Within ML-r2SCAN+U, Y2Co2O7 (No. 148) is found to have a hole effective mass m_h* in the (001) plane of 4.0 m_0.
GdAlTeO6 (No. 163) was studied in ML-r2SCAN, where its predicted change in the smallest direct energy gap per unit volumetric strain equals -6.37 eV.
PuOBr4 (No. 87) was studied in ML-r2SCAN+rVV10 shifted to the HSE06 gap, where its birefringence at 589 nm equals 0.92.
Within ML-r2SCAN, YTi2Pd9 (No. 123) is found to have an elastic tensor component C33 of 250 GPa.
Within ML-r2SCAN, K4Rb6Li5Mn5H30 (No. 146) is found to have a separation between the lowest conduction band and the next one of the same spin of 0.04 eV.
In2Te2S (No. 9) (evaluated at temperature T = 300 K) was studied in ML-r2SCAN+rVV10, where its median mean free path of heat-carrying phonons equals 49 nm.
Al17H17S2 (P-1) was studied in ML-HSE06, where its predicted smallest direct band-gap energy E_g,dir equals 1.94 eV.
Within ML-r2SCAN, HfPdGa2Ag (No. 38) is found to have an elastic tensor component C13 of 101 GPa.